Estimated by a model fitted to DFT

| Crystal | Space group | Case | Functional | Remark | Result |
|---|---|---|---|---|---|
| wurtzite aluminum nitride | P63mc, hexagonal | La incorporated on the Al sublattice complexed with Ge incorporated on the Al sublattice | surrogate hybrid DFT (HSE06) | - | binding energy E_b (E_F = E_v + E_g/2, positive means attraction) 0.13 eV |
| bixbyite indium(III) oxide | - | Cr interstitial defect complexed with Mg incorporated on the In sublattice | ML-hybrid DFT (HSE06) | - | binding energy E_b ((Mg_In-Cr_i)^{••} formed from Mg_In′ + Cr_i^{•••}, positive means attraction) 1.88 eV |
| rutile germania | P42/mnm, tetragonal | H interstitial defect complexed with K incorporated on the Ge sublattice | ML-predicted hybrid DFT (HSE06) | - | binding energy E_b ((K_Ge-H_i)^{•} formed from K_Ge^{×} + H_i^{•}, positive means attraction) 1.01 eV |
| Y2O3 | Ia-3 | Ti migration by the interstitial mechanism, bixbyite, charge +1 | ML-predicted hybrid DFT (HSE06) | - | migration barrier 1.93 eV |
| zinc blende cadmium telluride | F-43m, cubic | W hopping between interstitial positions, net charge +4 | ML-predicted DFT (r2SCAN) | - | migration barrier 1.35 eV |
| diamond cubic silicon | - | Co interstitial defect complexed with substitutional N | estimated hybrid DFT (HSE06) | - | binding energy E_b (E_F = E_v + E_g/2, positive means attraction) 1.22 eV |
| rhombohedral LAO | R-3c, rhombohedral | N incorporated on the O sublattice complexed with Be incorporated on the La sublattice | estimated hybrid DFT (HSE06) | - | binding energy E_b ((Be_La-N_O)^{•••} formed from Be_La^{×} + N_O^{•••}, positive means attraction) 2.28 eV |
| ferroelectric orthorhombic hafnia | - | Mg incorporated on the Hf sublattice complexed with Lu incorporated on the Hf sublattice | surrogate hybrid DFT (HSE06) | shallow levels aren't counted | E(1−/3−) - E_VBM 1.57 eV |
| wurtzite GaN | P63mc | Ca on Ga's site next to La on Ga's site | estimated hybrid DFT (HSE06) | - | binding energy E_b ((Ca_Ga-La_Ga)^{×} formed from Ca_Ga^{×} + La_Ga^{×}, positive means attraction) 0.22 eV |
| θ-Al2O3 | C2/m | Hf on Al's site next to Mo on Al's site | surrogate hybrid DFT (HSE06) | shallow levels aren't counted | E_CBM - E(3+/2+) 5.1 eV |
| quartz (silica) | P3221, trigonal | Si antisite on the O site complexed with N incorporated on the O sublattice | surrogate hybrid DFT (HSE06) | shallow levels aren't counted | E(4+/3+) - E_VBM 0 eV |
| 4H-silicon carbide | P63mc, hexagonal | Sc incorporated on the C sublattice complexed with Mg incorporated on the Si sublattice | ML-hybrid DFT (HSE06) | shallow levels aren't counted | E(1−/2−) - E_VBM 2.38 eV |
| zinc blende ZnS | F-43m, cubic | Zn-vacancy-assisted migration of Zn-site Nb, singly positive | surrogate hybrid DFT (HSE06) | - | migration barrier 1.73 eV |
| zinc blende ZnTe | F-43m, cubic | Zn-vacancy-assisted migration of Zn-site Zr, doubly negative | ML-estimated DFT (r2SCAN) | - | migration barrier 1.57 eV |
| monoclinic zirconium dioxide | P21/c, monoclinic | Re hopping between interstitial positions, net charge +4 | ML-hybrid DFT (HSE06) | - | migration barrier 2.66 eV |
| Sc2O3 | Ia-3 | Cd migration by the vacancy mechanism, bixbyite, on Sc's site, paired with a vacancy of Sc, charge -4 | ML-estimated DFT (r2SCAN) | - | migration barrier 2.37 eV |